In place of calculations or measurements, all entries below give a machine-learned model's estimate of what the named method would yield. Some random noise has been added.

Question: For a cluster of one P substituted next to a vacancy in Ge (Fd-3m) with interstitial S attached, what is the neutral-interstitial binding energy in ML-predicted HSE06? Answer: about 3.41 eV.
With the ML-predicted HSE06 functional, the total binding energy for the AsTe2V cluster in Si (Fd-3m) (remark: all defects neutral) works out to 7.40 eV.
System: SiGe (F-43m) with an interstitial Hf atom sitting right next to Ru at a site normally held by Si; functional: ML-predicted HSE06; binding energy (neutral pair relative to its separate neutral parts, positive if bound): 1.9 eV.
The ML-predicted HSE06 number for the binding energy (separated minus paired, all defects neutral) of silicon with the Fe_Si substitutional defect sitting right next to Sn at a site normally held by Si is 0.3 eV.
Within ML-predicted HSE06, the binding energy (energy released when two neutral defects form a neutral pair) for a complex of the Zr-on-Ge substitution and O on the Ge sublattice at nearest-neighbour separation in SiGe (F-43m) comes to about 1.63 eV.
